Estimates, from a fitted model

# ML-estimated electron affinity E_A [eV]; ML-estimated volume per atom [Å^3]; ML-estimated high-frequency relative permittivity; ML-estimated dielectric constant
Sc0.1Cd0.9Se [F-43m]: 4.9 27.6 6.1 10.1
Sr2Yb4Zn3O11: 3.0 12.91 3.97 17.9
H5CSnN2Cl3: 3.4 15.35 3.11 7.1
CsAg [Pm-3m, #221]: 1.7 44.7 5.8 8.2
KHg3I6Br: 3.9 39.5 4.87 12.7
AuBr3C3H2NO: 4.2 19.01 3.70 4.93
Nd5Ge3N9: 2.3 14.64 6.7 22.4
Cs0.5Rb0.5H [Fm-3m, #225]: 0.70 29.2 2.93 10.6
Zn0.87Sn1.13N2: 4.6 13.56 6.4 12.7
MgZnCd2S4: 4.0 22.9 4.71 8.1
CsNdMgSe3: 1.4 31.9 4.70 10.9
K3RbEuCl7: 3.5 32.0 2.46 5.9
CoCl3 [R-3, #148]: 5.9 21.1 4.61 5.6
Mg1.5Sn0.5N2: 2.7 12.15 4.89 11.5
TlBi0.35Sb0.65Te2: 4.2 33.1 34.8 218
Zn2In4HgSe9: 5.1 26.8 7.1 11.3
BaSiAg2Se4: 3.8 25.8 6.4 11.7
As7.2O0.8S8.1: 3.7 24.5 6.4 10.3
Cs2KBi(IBr2)2: 2.7 42.2 3.87 10.0
CsK2P: 0.9 35.0 6.1 15.4
O0.8Se0.2: 4.8 16.18 2.93 4.79
InN0.37O0.63: 4.4 15.42 6.3 14.5
MgCu0.8K1.2SnS4: 3.1 24.8 4.51 8.8
H6TeCNCl3: 3.5 15.22 3.27 5.3